Rough figures, taken from calculations and perturbed at random.

The entry for the Cu(Si) alloy at 800 K records the approximate DFT-r2SCAN segregation energy at the most favorable site as -0.4 eV.
System: Al in Au at 700 K; functional: approximate DFT-r2SCAN; segregation energy at the most favorable site: -0.24 eV.
We consider the Rh(Ni) alloy at 450 K, for which the approximate DFT-r2SCAN segregation energy at the most favorable site is about -0.3 eV.
The approximate DFT-r2SCAN data give the segregation energy at the most favorable site for the Rh(Al) alloy at 500 K as -0.45 eV.
